Approximate values: calculated results with some random noise added.

The complex binding energy ((Hf_Si–K_i)⁺¹ formed from Hf_Si⁰ + K_i⁺¹, positive = bound) that approximate PBE0 assigns to a defect pair of an interstitial potassium atom and a hafnium-for-silicon substitution (K_i–Hf_Si) in alpha-quartz SiO2 is about -0.15 eV.
Property: Ev(Ag2GeO3) - Ev(Ag2O); system: P212121 Ag2GeO3(001) on Pn-3m Ag2O(110); approximate r2SCAN+rVV10 with HSE06 band edges value: about 0.1 eV.
For Ir (001) deposited on LaInO3 (100) (orthorhombic perovskite structure) (remark: this method failed a lab check: a work of adhesion's change between two substrates), approximate r2SCAN+rVV10 gives the work of interfacial separation per unit area as 2.2 J/m2.
For migration of the tin interstitial in TiO2 (P4_2/mnm, rutile, q = +4), approximate DFT (r2SCAN) gives the Em along [1 0 0] as about 1.87 eV.
